Surrogate-model predictions

## monoclinic HfO2 (P21/c), nearest-neighbor pair of strontium substituting for hafnium and substitutional iodine on the oxygen sublattice
ML-predicted HSE06 results
complex binding energy with E_F at the host's own trapped hole's level: 0.61 eV